Values estimated by a neural network (not calculations).

When a P-site vacancy in Mg2SnSiP4 (I-4, #82) is calculated with ML-DD-RSH-CAM (remark: further charges may be stable), the transition level above valence band (+1/0) is 1.3 eV.

When S on F's site in Al2GeO4F2 (Pnma) is calculated with ML-HSE06 (remark: further charges may be stable), the transition level above valence band (+1/0) is 2.4 eV.

When a N atom occupying an O lattice site in La15GdO24 (C2, #5) is calculated with ML-HSE06 (remark: further charges may be stable), the transition level above valence band (+1/0) is 1.5 eV.

When a Tl-on-La antisite defect in TlLaW2O8 (C2/c, #15) is calculated with ML-r2SCAN with HSE06 band edges (remark: further charges may be stable), the transition level above valence band (+1/0) is 1.0 eV.